Q: What does ML-r²SCAN+rVV10 give for AuNb2Te4 (P-42m)?
A: The universal anisotropy index (5G_V/G_R + K_V/K_R − 6) is 0.9.

Task: estimate the ML-r²SCAN shifted to the HSE06 gap result for Sr2Ba3Si2N6 (C2/c).
Answer: direct-transition absorption onset at α = 1 × 10⁴ cm⁻¹ 2.8 eV

Task: estimate the ML-r²SCAN+rVV10 shifted to the HSE06 gap result for Rb2SiCuSe4 (I-42m).
Answer: constringence 9

Q: What does ML-r²SCAN+rVV10 give for RhCu2Se4 (I-42m)?
A: The sound velocity v_T (shear mode) is 1.6 km/s.

Q: What does ML-HSE06 give for SnGa2ZnP4 (Pmn2_1)?
A: The predicted E_g (with SOC) is 1.9 eV.

Q: What does ML-r²SCAN with HSE06's shift give for amorphous Al41N40Ge19 oxide (remark: a learned potential made the glass; this method failed a lab check)?
A: The n (λ = 633 nm) is 1.70.

Task: estimate the ML-r²SCAN+rVV10 result for La8Si3PTe4 (R-3m).
Answer: universal anisotropy index (5G_V/G_R + K_V/K_R − 6) 1.1

Q: What does ML-r²SCAN give for Zr3ScGe3Ir4Os6 (P4/mmm)?
A: The imaginary part of the interband dielectric function at 0.75 eV is 25.